Estimated by a model fitted to DFT

{"compound": "HfZrO4", "space_group": "Pc", "system": "Si on Zr's site next to interstitial K, an ordered alloy", "method": "ML-predicted HSE06", "binding energy (positive if they attract) (Fermi level at the conduction band's bottom) [eV]": -0.15}
{"compound": "zinc-blende GaAs", "space_group": "F-43m", "system": "C at a Ga site beside substitutional Al on the Ga sublattice", "method": "ML-predicted HSE06", "fixed-charge binding energy for Al_Ga(0) + C_Ga(-1) → Al_Ga–C_Ga(-1) [eV]": 0.11}
{"compound": "cuprite Cu2O", "system": "C in place of one O atom paired with Cl in place of one O atom", "method": "estimated HSE06", "binding energy (positive if they attract) (C_O(-1) + Cl_O(+1) → C_O–Cl_O(0)) [eV]": 0.66}
{"compound": "β-trisilicon tetranitride", "system": "pair made of a cadmium substitutional on silicon and a vanadium interstitial defect", "method": "ML-estimated DFT-HSE06", "binding energy (positive if they attract) (Cd_Si(-1) + vanadium_i(+2) → Cd_Si–vanadium_i(+1)) [eV]": 2.23}
{"compound": "α-quartz SiO2", "system": "Zr-on-Si substitution with the Be_Si substitutional defect as its nearest neighbour", "method": "ML-predicted HSE06", "fixed-charge binding energy (q = +1) [eV]": 0.9}
{"compound": "4H-SiC", "system": "Si_i defect adjacent to the Sc-on-Si substitution", "method": "ML-HSE06", "E_B (neutral) [eV]": 2.9}
{"compound": "2H-MoS2", "space_group": "P63/mmc", "system": "Li on the Mo sublattice immediately neighbouring the Li interstitial", "method": "surrogate HSE06", "binding energy of the neutral pair [eV]": 2.15}
{"compound": "α-quartz GeO2", "space_group": "P3121", "system": "nearest-neighbor pair of a zirconium atom occupying a germanium site and zinc at a germanium site", "method": "ML-HSE06", "binding energy, neutral complex from neutral partners [eV]": 0.67}
{"compound": "silicon", "system": "1NN complex of substitutional Ga on the Si site with Ag at a site normally held by Si", "method": "ML-HSE06", "binding energy of the neutral pair [eV]": 1.33}
{"compound": "2H-WSe2", "system": "Fe_W-Ti_W pair", "method": "ML-estimated HSE06", "binding energy (positive if they attract) (Fe_W(0) + Ti_W(0) → Fe_W–Ti_W(0)) [eV]": 0.13}
{"compound": "beta-Ga2O3", "system": "one Ge atom in place of a host Ga atom and Zn on the Ga sublattice on neighbouring sites", "method": "ML-predicted HSE06", "binding energy of the complex formed via Ge_Ga(+1) + Zn_Ga(-1) → Ge_Ga–Zn_Ga(0) [eV]": 0.52}
{"compound": "zinc-blende InP", "space_group": "F-43m", "system": "arsenic replacing an indium atom next to a Cu_In substitution", "method": "ML-predicted HSE06", "E_B (neutral) [eV]": 1.99}